Calculated results with some random noise added

approximate HSE06 predicts that the carbon–phosphorus complex (C_{O}–P_{Si}) in quartz (silica) (space group P3₂21) (remark: C_O–P_Si(-1) is lower with its parts further apart) has a transition level ε(0/-1) measured from the VBM of 5.31 eV.